Estimated by a model fitted to DFT

## InGaZnO4 (IGZO) in #10, Fe_In–Be_In pair, alloy in an ordered configuration
ML-predicted hybrid DFT (HSE06) results
remark: shallow levels aren't counted
Ec − ε(+/0): 2.54 eV